ML-r²SCAN+rVV10 predicts that Sb (0001) on a Sr-terminated SrSnO3 (010) substrate (remark: this method failed a lab check) has a work of separation of 0.36 J/m².
ML-r²SCAN+rVV10 predicts that Sb(0001) on Li2O(110) (antifluorite structure) (remark: this method failed a lab check) has a work of separation of 0.35 J/m².
ML-r²SCAN+rVV10 predicts that CuZn (110) on a corundum-type Al2O3 (01−12) substrate (remark: this method failed a lab check) has a work of separation of 1.00 J/m².
ML-r²SCAN+rVV10 predicts that Ru(0001) on SrVO3(110) (cubic perovskite structure) (remark: this method failed a lab check) has a work of separation of 1.66 J/m².
ML-r²SCAN+rVV10 predicts that Cr (110) on a CoSi (110) substrate (remark: this method failed a lab check) has a work of separation of 3.96 J/m².
ML-r²SCAN+rVV10 predicts that In (101) on a HfSi2 (111) substrate (remark: this method failed a lab check) has a work of separation of 1.32 J/m².
ML-r²SCAN+rVV10 gives Cu (001) on a CaSnO3 (001) substrate (remark: this method failed a lab check) a work of separation of 1.57 J/m².
ML-r²SCAN+rVV10 predicts that Cr (110) on a WB (112) substrate (remark: this method failed a lab check) has a work of separation of 4.48 J/m².